junction between Si0.125Ge0.875 and Si0.96875Ge0.03125, strained to Si0.03125Ge0.96875 (110) by ML-HSE06+SOC (remark: this method failed a lab check) → electron barrier from the first layer into the second -0.4 eV
film of a-Sr0.9Ta0.1O0.7N0.3 on GaAs by ML-r²SCAN with hybrid band edges, after melting in r²SCAN (remark: this method failed a lab check) → electron barrier 0.7 eV
Al7GaN8 (space group Cm, no. 8), C_N center by ML-r²SCAN with HSE06 band edges (remark: further charges may be stable) → transition level above valence band (0/-1) 1.8 eV
Ba7Zn2Pd2 (space group P-1) by ML-r2SCAN → bulk modulus 15 GPa
Fe2AsP (space group Pmc21), (010) surface by ML-r2SCAN → work function 4.9 eV
Na7Te10 (space group R32, no. 155) by ML-r²SCAN+rVV10 → bulk modulus 19 GPa
Al7CaCuLa (space group P4mm, no. 99) by ML-r2SCAN → formation energy -0.4 eV/atom
MgZnTeS (space group R3m) by ML-r²SCAN, quasi-harmonic to first order → mean linear thermal expansion at 300 K by r2SCAN 7 10⁻⁶/K
largely disordered Pb3Be on amorphous Al2O3 by ML-r2SCAN (remark: a learned potential made the glass) → unrelaxed work of separation 0.8 J/m²
HfGe2(021)/La2GeI2(0001) stack by ML-r²SCAN+rVV10 (remark: this method failed a lab check) → work of separation 0.2 J/m²
BaHf0.5Ge0.5O3/LaSc0.5Lu0.5O3 on SrTiO3(001) by an ML model of a dielectric-dependent hybrid+SOC (remark: this method failed a lab check) → electron barrier from the first layer into the second 0.6 eV
Hg3MgSe4 (space group P-43m, no. 215), H_i center by ML-r²SCAN+rVV10 with HSE06 band edges (remark: further charges may be stable) → transition level above valence band (+1/0) 0.8 eV
C17H16N2 (space group I41, no. 80) by ML-r²SCAN, quasi-harmonic to first order → mean linear thermal expansion at 300 K by r2SCAN 24 10⁻⁶/K
GeW3 (space group Fm-3m, no. 225), tungsten vacancy diffusion, path: the easiest by ML-r²SCAN on a learned potential's paths → migration barrier 2.6 eV
Fe6GeY (331) (space group Fm-3m, no. 225) by ML-r2SCAN → work function 3.6 eV
AuPt3Sc4 (space group Pmmm, no. 47) by ML-r2SCAN → plasma frequency 6.3 eV
CsNa2P6Se21Tl3 (space group C2/c, no. 15) by ML-r²SCAN+rVV10 → formation energy -0.4 eV/atom
Hf3Ag on top of a-Al2O3 by ML-r2SCAN (remark: a learned potential made the glass; this method failed a lab check) → effective work function 3.7 eV
BiP2Sb (space group Pmc21, no. 26) by ML-r²SCAN+rVV10 → formation energy 0.1 eV/atom
a-As–Se (51 at.% As and 49 at.% Se) by ML-r²SCAN+rVV10 (remark: a learned potential made the glass) → Young's modulus 16 GPa
PtTe3 (space group P-3m1, no. 164), platinum vacancy diffusion, path: the easiest by ML-r²SCAN on a learned potential's paths → migration barrier 2.1 eV
OSn3Zn2 (space group P4132, no. 213) by ML-r²SCAN, quasi-harmonic to first order → mean linear thermal expansion at 300 K by r2SCAN 15 10⁻⁶/K
junction between YAl0.5In0.5O3 and La0.5Bi0.5GaO3, strained to NdGaO3 (001) by an ML model of a dielectric-dependent hybrid+SOC (remark: this method failed a lab check) → hole barrier from the first layer into the second -0.9 eV
Hf5TiN6 (space group C2/m) by ML-PBEsol → bulk modulus 284 GPa
ScPt(110)/AgAlTe2(110) interface by ML-r²SCAN+rVV10 with HSE06 band edges (remark: this method failed a lab check) → electron barrier 0.9 eV
LiGaTeS (space group Cc) by ML-r2SCAN → mean linear thermal expansion at 300 K 11 ppm/K
NdCd(110)/t-HfO2(100) interface, lattice match 2 by ML-r²SCAN+rVV10 with HSE06 band edges (remark: this method failed a lab check; 4f levels left out) → electron barrier 1.5 eV
Rh2Ru3Ti (space group P4/mmm, no. 123) by ML-r2SCAN → plasma frequency 6.1 eV
junction between β-Al0.75Ga1.25O3 and β-In0.25Ga1.75O3, strained to β-AlIn0.25Ga0.75O3 (010) by an ML model of a dielectric-dependent hybrid+SOC (remark: this method failed a lab check) → electron barrier from the first layer into the second -1.0 eV
TiN(001) on top of Ca-terminated orthorhombic perovskite-type CaZrO3(010) by ML-r²SCAN+rVV10 with HSE06 band edges → electron barrier 0.9 eV
a-AlH (atomic ratio Al:H = 80:20, ρ = 2.096 g/cm³) by ML-r2SCAN (remark: a learned potential made the glass) → static dielectric constant 14
Ba2ZnAs2(110) grown on KMgF3(110) by ML-r²SCAN+rVV10 with HSE06 band edges → valence offset (film less substrate) 7.0 eV